Estimates for ideal, clean interfaces

{"compound": "YRh2(110) [Fd-3m]/NiSb2(110) [Pnnm] stack", "method": "estimated r²SCAN+rVV10", "W_sep [J m⁻²]": 3.2}
{"compound": "CuAu3(100) [Pm-3m]/IrGe(001) [Pnma] stack", "method": "estimated r²SCAN+rVV10", "W_sep [J m⁻²]": 2.7}
{"compound": "SiTe2(0001) [P-3m1]/Zr2Se(010) [Pnnm] stack", "method": "estimated r²SCAN+rVV10", "W_sep [J m⁻²]": 2.5}
{"compound": "ScGe(010) [Cmcm]/CrO2(101) [P4_2/mnm] stack", "method": "estimated r²SCAN+rVV10", "W_sep [J m⁻²]": 3.4}
{"compound": "Pm-3m LiTl(110) on I-42d CuGaSe2(101)", "method": "estimated r²SCAN+rVV10", "remark": "this method failed a lab check: work of separation", "W_sep [J m⁻²]": 1}
{"compound": "CuAu(101) on top of N-terminated TaN(11−21) (ε-TaN structure)", "method": "estimated r²SCAN+rVV10", "remark": "this method has passed no lab check, and failed one on pairs that react", "W_sep [J m⁻²]": 2.2}
{"compound": "Hf(0001) on top of Al2O3(0001) (corundum structure)", "method": "estimated r²SCAN+rVV10", "remark": "this method failed a lab check: a work of adhesion's change between two substrates", "W_sep [J m⁻²]": 1.9}
{"compound": "Ba(110) on top of Ni2Si(101) (Co2Si structure)", "method": "estimated r²SCAN+rVV10", "remark": "this method has passed no lab check, and failed one on pairs that react", "W_sep [J m⁻²]": 2.2}
{"compound": "Zr(0001) on top of TaN-terminated TaN(11−21) (ε-TaN structure)", "method": "estimated r²SCAN+rVV10", "remark": "this method has passed no lab check, and failed one on pairs that react", "W_sep [J m⁻²]": 4.2}
{"compound": "Th(110) [Fm-3m]/V2GaC(10-10) [P6_3/mmc] stack", "method": "estimated r²SCAN+rVV10", "W_sep [J m⁻²]": 2.5}
{"compound": "Ti4O5(101) [I4/m]/InTe(111) [Fm-3m] stack", "method": "estimated r²SCAN+rVV10", "W_sep [J m⁻²]": 2.3}
{"compound": "Ba(110) on ZrO2(−111) (baddeleyite structure)", "method": "estimated r²SCAN+rVV10", "remark": "this method failed a lab check: a work of adhesion's change between two substrates", "W_sep [J m⁻²]": 1}
{"compound": "TaN(100) [Fm-3m]/Ta(100) [Im-3m] stack", "method": "estimated r²SCAN+rVV10", "W_sep [J m⁻²]": 3}
{"compound": "Sc(0001) on Pt-ended PtCoO2(0001) (delafossite structure)", "method": "estimated r²SCAN+rVV10", "remark": "this method has passed no lab check, and failed one on pairs that react", "W_sep [J m⁻²]": 7}
{"compound": "Fm-3m PtIn2(111) on R-3m RbLaO2(0001)", "method": "estimated r²SCAN+rVV10", "remark": "this method failed a lab check: work of separation", "W_sep [J m⁻²]": 0.3}
{"compound": "ScSi(010) [Cmcm]/ScGe2(001) [Cmcm] stack", "method": "estimated r²SCAN+rVV10", "W_sep [J m⁻²]": 2}
{"compound": "P63/mcm Hf5Ge3(10-10) on Fd-3m HfW2(100)", "method": "estimated r²SCAN+rVV10", "W_sep [J m⁻²]": 4.5}
{"compound": "P-3m1 SrZn2P2(0001) on P-3m1 SrMg2Sb2(0001)", "method": "estimated r²SCAN+rVV10", "W_sep [J m⁻²]": 0.9}
{"compound": "Te2SO7(010) [Pmn2_1]/BiOBr(001) [P4/nmm] stack", "method": "estimated r²SCAN+rVV10", "W_sep [J m⁻²]": 0.1}
{"compound": "P-3m1 ZrTe2(0001) on Pmc21 ScAlN2(100) [wurtzite (11-20)]", "method": "estimated r²SCAN+rVV10", "remark": "this method failed a lab check: work of separation", "W_sep [J m⁻²]": 0.7}
{"compound": "FeNi3(110) [Pm-3m]/TiAl(001) [P4/mmm] stack", "method": "estimated r²SCAN+rVV10", "W_sep [J m⁻²]": 5.2}
{"compound": "P-3m1 Ni2In3(0001) on P63mc CuI(0001)B", "method": "estimated r²SCAN+rVV10", "remark": "this method failed a lab check: work of separation", "W_sep [J m⁻²]": 0.3}
{"compound": "Nb5Si3(101) [I4/mcm]/RbLuO2(0001) [R-3m] stack", "method": "estimated r²SCAN+rVV10", "remark": "this method failed a lab check: work of separation", "W_sep [J m⁻²]": 0.5}
{"compound": "Pmmn Cu3Ge(100) on P63mc ZnO(10-10)", "method": "estimated r²SCAN+rVV10", "remark": "this method failed a lab check: work of separation", "W_sep [J m⁻²]": 1.3}
{"compound": "TiH2(101) [I4/mmm]/ZnS(100) [F-43m] stack", "method": "estimated r²SCAN+rVV10", "remark": "this method failed a lab check: work of separation", "W_sep [J m⁻²]": 1.1}
{"compound": "MgTiO3(0001) [R-3]/ZnTe(111)B [F-43m] stack", "method": "estimated r²SCAN+rVV10", "W_sep [J m⁻²]": 0.9}
{"compound": "TaS2(0001) [P6_3/mmc]/Li3P(10-10) [P6_3/mmc] stack", "method": "estimated r²SCAN+rVV10", "remark": "this method failed a lab check: work of separation", "W_sep [J m⁻²]": 0.8}
{"compound": "Fd-3m HfMo2(100) on Fd-3m ZrW2(100)", "method": "estimated r²SCAN+rVV10", "W_sep [J m⁻²]": 7.2}
{"compound": "P-3m1 MgCl2(0001) on Fm-3m CsF(100)", "method": "estimated r²SCAN+rVV10", "W_sep [J m⁻²]": 0.2}
{"compound": "Cu2S(101) [P4_32_12]/ScF3(110) [Pm-3m] stack", "method": "estimated r²SCAN+rVV10", "W_sep [J m⁻²]": 0.4}
{"compound": "TiN(001) on top of KBr(001) (rock salt structure)", "method": "estimated r²SCAN+rVV10", "remark": "this method failed a lab check: a work of adhesion's change between two substrates", "W_sep [J m⁻²]": 0.3}
{"compound": "Au(111) [Fm-3m]/RbHoO2(0001) [R-3m] stack", "method": "estimated r²SCAN+rVV10", "remark": "this method failed a lab check: work of separation", "W_sep [J m⁻²]": 0.5}